Crystal	Space group	Theory	Highest plasma frequency ω_p in any direction [eV]
Ti6Al2Ga2RuRh6	I4/mmm	ML-DFT (r2SCAN)	2.27
Au4ZnZr3	R-3m	ML-DFT (r2SCAN)	3.65